Estimated by a model fitted to DFT

Pm-3m TaIr3(100) on Im-3m Ir3Ge7(100)
functional: ML-estimated r2SCAN+rVV10
work of separation: 4.3 J/m2

I4/m Nb4N5 (100)/Pm-3n W (111) interface
functional: ML-estimated r2SCAN+rVV10
work of separation: 4.3 J/m2

Pm-3m NbRh3(110) on Pm-3m PbTiO3(100)
functional: ML-estimated r2SCAN+rVV10
remark: this method failed a lab check: work of separation
work of separation: 2.5 J/m2

Pnma PtSi (101)/Fd-3m Ge (110) interface
functional: ML-estimated r2SCAN+rVV10
remark: this method failed a lab check: work of separation
work of separation: 2 J/m2

Pmmn RuB2 (110)/Pnma MoO3 (100) interface
functional: ML-estimated r2SCAN+rVV10
remark: this method failed a lab check: work of separation
work of separation: 1.8 J/m2

Pm-3m LaPb3 (110)/Pnma Sr3SiO (010) interface
functional: ML-estimated r2SCAN+rVV10
remark: this method failed a lab check: work of separation
work of separation: 1.4 J/m2

Au (111) on W5Si3-type W5Si3 (101)
functional: ML-estimated r2SCAN+rVV10
remark: this method has passed no lab check, and failed one on pairs that react
work of separation: 2.8 J/m2

P-3m1 PtSe2 (0001)/P21/m ZrSe3 (001) interface
functional: ML-estimated r2SCAN+rVV10
remark: this method failed a lab check: work of separation
work of separation: 0.3 J/m2

Pm-3m Sc3InN (110)/Pm-3m TbZn (110) interface
functional: ML-estimated r2SCAN+rVV10
work of separation: 2.2 J/m2

Pm-3m NbIr3 (110)/Cmce BaB2Se6 (001) interface
functional: ML-estimated r2SCAN+rVV10
remark: this method failed a lab check: work of separation
work of separation: 2.1 J/m2

TiAl (101) on B-terminated aluminium diboride-type ScB2 (11−21)
functional: ML-estimated r2SCAN+rVV10
remark: this method has passed no lab check, and failed one on pairs that react
work of separation: 4.3 J/m2

Pm-3m SrHg (111)/I4/mcm Ta5Si3 (101) interface
functional: ML-estimated r2SCAN+rVV10
work of separation: 2.1 J/m2

P42/mnm RuO2 (101)/Pm-3m ZrRu (110) interface
functional: ML-estimated r2SCAN+rVV10
work of separation: 4.2 J/m2

P63/mmc Ti(10-10) on Fm-3m Pt(110)
functional: ML-estimated r2SCAN+rVV10
work of separation: 6.9 J/m2

Fm-3m ThSe(100) on Cmcm Hf3AlN(001)
functional: ML-estimated r2SCAN+rVV10
work of separation: 1.6 J/m2

I41md TaP (103)/P63mc CdSe (10-10) interface
functional: ML-estimated r2SCAN+rVV10
remark: this method failed a lab check: work of separation
work of separation: 0.7 J/m2

P63/mmc Ti2AlC (0001)/R-3m KLaTe2 (11-20) interface
functional: ML-estimated r2SCAN+rVV10
remark: this method failed a lab check: work of separation
work of separation: 1.5 J/m2

Fddd Sc2Te3 (001)/F-43m YNiBi (110) interface
functional: ML-estimated r2SCAN+rVV10
work of separation: 1.1 J/m2

Fd-3m YNi2 (111)/Fm-3m SrS (100) interface
functional: ML-estimated r2SCAN+rVV10
remark: this method failed a lab check: work of separation
work of separation: 1.3 J/m2

Fm-3m SrO (100)/R-3m KLaO2 (10-14) interface
functional: ML-estimated r2SCAN+rVV10
work of separation: 1.4 J/m2

Fm-3m PbS (100)/P-3m1 Ba3MgNb2O9 (01-11) interface
functional: ML-estimated r2SCAN+rVV10
work of separation: 1.3 J/m2

F-43m TiNiSn (110)/Pnma ScAlO3 (100) interface
functional: ML-estimated r2SCAN+rVV10
work of separation: 1.5 J/m2

Ce(111) on SiC(110) (zinc blende structure)
functional: ML-estimated r2SCAN+rVV10
remark: this method failed its lab check
work of separation: 3.3 J/m2

La (111) on sinoite-type Si2N2O (110)
functional: ML-estimated r2SCAN+rVV10
remark: this method failed its lab check
work of separation: 2.6 J/m2

Pm-3m ZrIr3 (111)/C2/c SrGa4O7 (100) interface
functional: ML-estimated r2SCAN+rVV10
remark: this method failed a lab check: work of separation
work of separation: 2.8 J/m2

Imma BaPbO3(121) on Fd-3m C(110)
functional: ML-estimated r2SCAN+rVV10
work of separation: 2.3 J/m2

Cmcm CaPtO3(001) on Ibam SiS2(110)
functional: ML-estimated r2SCAN+rVV10
work of separation: 0.4 J/m2

Fd-3m LaPt2 (111)/P-6m2 MoC (10-10) interface
functional: ML-estimated r2SCAN+rVV10
work of separation: 3.5 J/m2

Pm-3n V3Sn (110)/P-3m1 Zr5Te6 (11-20) interface
functional: ML-estimated r2SCAN+rVV10
work of separation: 3.3 J/m2

Pm-3m RuAl (110)/Pnnm PtGe2 (010) interface
functional: ML-estimated r2SCAN+rVV10
work of separation: 3 J/m2

Fm-3m Cu (100)/R-3m As (0001) interface
functional: ML-estimated r2SCAN+rVV10
work of separation: 1.4 J/m2

P-31c Ti3O (10-11)/P-62m SrAs (10-10) interface
functional: ML-estimated r2SCAN+rVV10
remark: this method failed a lab check: work of separation
work of separation: 2.3 J/m2